Machine-learning estimates for known or invented materials (not calculations).

[ML-r2SCAN with HSE06 band edges] Lu₃Ga₅O₁₂ [Ia3̄d], interstitial hydrogen atom (Hᵢ), growth conditions most conducive to defect formation (remark: further charges may be stable): defect formation enthalpy with the Fermi energy at midgap = 0.67 eV
[ML-r2SCAN+rVV10 with HSE06 band edges] ZrSeS [P6₃mc], native selenium interstitial (Seᵢ), growth conditions most conducive to defect formation (remark: further charges may be stable): defect formation enthalpy with the Fermi energy at midgap = 1.62 eV
[ML-r2SCAN with HSE06 band edges] ZnSiNP [Cc], antisite silicon on the zinc sublattice (SiZn), growth conditions most conducive to defect formation (remark: further charges may be stable): defect formation enthalpy with the Fermi energy at midgap = 1.59 eV
[ML-r2SCAN with HSE06 band edges] Ba₄Ga₂O₇ [P2₁/c], substitutional magnesium on the gallium site (MgGa), growth conditions most conducive to defect formation (remark: further charges may be stable): defect formation enthalpy with the Fermi energy at midgap = -0.23 eV
[ML-r2SCAN with HSE06 band edges] GaAl3N4 [Pm], Fe on Ga's site, in the growth that favours it most (remark: further charges may be stable): defect formation enthalpy with the Fermi energy at midgap = 1.40 eV
[ML-r2SCAN with HSE06 band edges] CdP₄ [P2₁/c], substitutional gold on the phosphorus site (AuP), growth conditions most conducive to defect formation (remark: further charges may be stable): defect formation enthalpy with the Fermi energy at midgap = 1.15 eV
[ML-r2SCAN with HSE06 band edges] Sr₂Si [Pnma], interstitial phosphorus atom (Pᵢ), growth conditions most conducive to defect formation (remark: further charges may be stable): defect formation enthalpy with the Fermi energy at midgap = 1.41 eV
[an ML model of the study of a defect (r2SCAN, against HSE06's band edges)] HfSnSi2O7 [C2], Si on Hf's site (remark: further charges may be stable): formation energy of the defect with the Fermi level at mid-gap, under growth conditions that favour it = 2.61 eV